Estimates, from a fitted model

ML-estimated Hill shear modulus [GPa]:
titanium hafnium chromium oxide (Ti0.708Hf0.177Cr0.112O0.0018) | 42.0
Mn0.9Cu0.1ReO4 | 47.6
strontium nitride (Sr3N2) | 27.1
Ho2TmBe26Si2Ni | 107
Ca0.99Sr0.01SiO3 | 53
EuMnSiO5 | 63
calcium oxide (Ca2O) | 16.6
AuDy2Fe2Ge3Rh2 | 50.0
Mg3Sb1.4925Bi0.4229Cr0.0746Te0.01 | 15.5
GeLaPd | 30.6
Br2O5 | 11.4
Mn-Hf-Ga compound Mn2Hf3Ga (P-3m1) | 63
Fe-Ni compound Fe0.38Ni0.62 | 78
Rb-Ce compound Rb2Ce (P-3m1) | 1.92
SmAl0.25Cu0.8Ge0.96 | 54
GeBMo | 149
Mg2Si0.49Sn0.0001Ge0.5Bi0.0099 | 46.7
zirconium nickel bromide (ZrNiBr6) | 9.6
Cu1.74Ni0.26O | 13.5
Nb3RuC | 113
Si3Fe7 | 108
terbium strontium aluminum selenide (Tb2SrAl2Se7) | 24.5
rhodium manganese antimonide (Rh2Mn1.4Sb0.6) | 62
lithium cadmium manganese oxide (Li2CdMnO4) | 55
Ba0.92Co4Sb5.31Sn6.69 | 51
lutetium boride (Lu3B) | 34.9
tantalum niobium carbide (Ta0.6Nb0.4C0.994) | 213
Si0.94Al0.06O1.984H0.019 | 46.9
Sc-Dy-Al compound Sc0.6Dy0.4Al3 | 66
CaCe9Si6Ge3 | 36.6
Ce-Os compound CeOs (Cmcm) | 31.0
aluminum phosphide (Al6P) | 40.0